crystal & functional & remark & electron injection barrier [eV] \\
\hline
P63/mmc Ti(0001) on C2/m AlWO4(20-1) & ML-r2SCAN+rVV10 with HSE06 band edges & this method failed a lab check & 0.30 \\